Compound & Functional & Remark & Result \\
\hline
In0.25Al0.75As/In0.75Ga0.25As0.625P0.375 heterostructure grown on InP(001) & ML-HSE06 + SOC & this method failed a lab check & band offset CBM(In0.75Ga0.25As0.625P0.375) − CBM(In0.25Al0.75As) -0.76 eV \\
In0.3125Al0.6875As0.5P0.5/In0.3125Al0.6875As0.75Sb0.25 heterostructure grown on InP(001) & ML-HSE06 + SOC & this method failed a lab check & band offset CBM(In0.3125Al0.6875As0.75Sb0.25) − CBM(In0.3125Al0.6875As0.5P0.5) 0.21 eV \\
ZnTe/Al0.6875Ga0.3125As0.5P0.5 heterostructure grown on InP(001) & ML-HSE06 + SOC & this method failed a lab check & band offset CBM(Al0.6875Ga0.3125As0.5P0.5) − CBM(ZnTe) -0.85 eV \\
In0.3125Al0.6875N/In0.25Al0.625Ga0.125N on GaN(0001) & ML-HSE06 + SOC & this method failed a lab check & band offset CBM(In0.25Al0.625Ga0.125N) − CBM(In0.3125Al0.6875N) 0.20 eV \\
Si0.53125Ge0.46875/Si0.28125Ge0.71875 heterostructure grown on Si0.25Ge0.75(001) & ML-HSE06 + SOC & this method failed a lab check & band offset CBM(Si0.28125Ge0.71875) − CBM(Si0.53125Ge0.46875) 0.26 eV \\
GaAs0.5Sb0.5/In0.625Ga0.375As0.8125P0.1875 on GaAs(001) & ML-HSE06 + SOC & this method failed a lab check & band offset CBM(In0.625Ga0.375As0.8125P0.1875) − CBM(GaAs0.5Sb0.5) -0.55 eV \\
Hg0.3125Mg0.6875Se/GaAs0.125Sb0.875 heterostructure grown on InAs(110) & ML-HSE06 + SOC & this method failed a lab check & band offset CBM(GaAs0.125Sb0.875) − CBM(Hg0.3125Mg0.6875Se) 0.31 eV \\
CdSe0.75Te0.25/Hg0.4375Zn0.0625Mg0.5Se0.3125Te0.6875 heterostructure grown on MgS0.125Te0.875(001) & ML-HSE06 + SOC & this method failed a lab check & band offset CBM(Hg0.4375Zn0.0625Mg0.5Se0.3125Te0.6875) − CBM(CdSe0.75Te0.25) 0.23 eV \\
In0.875Al0.125Sb/In0.25Al0.4375Ga0.3125As0.0625Sb0.9375 on In0.3125Ga0.6875Sb(110) & ML-HSE06 + SOC & this method failed a lab check & band offset CBM(In0.25Al0.4375Ga0.3125As0.0625Sb0.9375) − CBM(In0.875Al0.125Sb) 0.12 eV \\
In0.25Al0.1875Ga0.5625As/Al0.9375Ga0.0625As0.75Sb0.25 heterostructure grown on GaAs0.0625P0.9375(001) & ML-HSE06 + SOC & this method failed a lab check & band offset CBM(Al0.9375Ga0.0625As0.75Sb0.25) − CBM(In0.25Al0.1875Ga0.5625As) -0.33 eV \\
ZnS0.3125Te0.6875/InAs heterostructure grown on InP(110) & ML-HSE06 + SOC & this method failed a lab check & band offset CBM(InAs) − CBM(ZnS0.3125Te0.6875) -0.97 eV \\
In0.125Al0.875As0.6875Sb0.3125/In0.8125Al0.1875As heterostructure grown on InP(001) & ML-HSE06 + SOC & this method failed a lab check & band offset CBM(In0.8125Al0.1875As) − CBM(In0.125Al0.875As0.6875Sb0.3125) -0.81 eV \\
Zn0.625Cd0.375Se/CdS0.3125Se0.6875 heterostructure grown on CdSe(001) & ML-HSE06 + SOC & this method failed a lab check & band offset CBM(CdS0.3125Se0.6875) − CBM(Zn0.625Cd0.375Se) -0.28 eV \\
In0.25Ga0.75As0.25Sb0.75/GaSb heterostructure grown on InP(001) & ML-HSE06 + SOC & this method failed a lab check & band offset CBM(GaSb) − CBM(In0.25Ga0.75As0.25Sb0.75) 0.36 eV \\
Ge0.875Sn0.125/ZnSe heterostructure grown on Ge(001) & ML-HSE06 + SOC & this method failed a lab check & band offset CBM(ZnSe) − CBM(Ge0.875Sn0.125) 0.16 eV \\
Al0.125Ga0.875Sb/ZnTe on GaSb(001) & ML-HSE06 + SOC & this method failed a lab check & band offset CBM(ZnTe) − CBM(Al0.125Ga0.875Sb) 0.52 eV \\
In0.4375Ga0.5625As0.625P0.375/AlP on ZnSe(110) & ML-HSE06 + SOC & this method failed a lab check & band offset CBM(AlP) − CBM(In0.4375Ga0.5625As0.625P0.375) -0.09 eV \\
Al0.1875Ga0.8125As/Ge heterostructure grown on GaAs(001) & ML-HSE06 + SOC & this method failed a lab check & band offset CBM(Ge) − CBM(Al0.1875Ga0.8125As) -0.10 eV \\
Al0.125In0.875Sb/GaAs0.125P0.875 heterostructure grown on GaAs(110) & ML-HSE06 + SOC & this method failed a lab check & band offset CBM(GaAs0.125P0.875) − CBM(Al0.125In0.875Sb) 0.62 eV \\
In0.6875Al0.3125As/In0.5Al0.5As0.6875Sb0.3125 heterostructure grown on InP(001) & ML-HSE06 + SOC & this method failed a lab check & band offset CBM(In0.5Al0.5As0.6875Sb0.3125) − CBM(In0.6875Al0.3125As) 0.37 eV \\
In0.3125Al0.6875As/In0.875Ga0.125As0.1875P0.8125 heterostructure grown on AlAs0.875Sb0.125(001) & ML-HSE06 + SOC & this method failed a lab check & band offset CBM(In0.875Ga0.125As0.1875P0.8125) − CBM(In0.3125Al0.6875As) -0.59 eV \\
AlAs0.6875P0.3125/Al0.1875Ga0.8125As heterostructure grown on In0.5Ga0.5As(001) & ML-HSE06 + SOC & this method failed a lab check & band offset CBM(Al0.1875Ga0.8125As) − CBM(AlAs0.6875P0.3125) -0.04 eV \\
In0.25Al0.75As0.625Sb0.375/In0.25Ga0.75As heterostructure grown on InP(001) & ML-HSE06 + SOC & this method failed a lab check & band offset CBM(In0.25Ga0.75As) − CBM(In0.25Al0.75As0.625Sb0.375) -0.90 eV \\
In0.125Al0.4375Ga0.4375As/In0.4375Al0.4375Ga0.125As heterostructure grown on InP(001) & ML-HSE06 + SOC & this method failed a lab check & band offset CBM(In0.4375Al0.4375Ga0.125As) − CBM(In0.125Al0.4375Ga0.4375As) -0.14 eV \\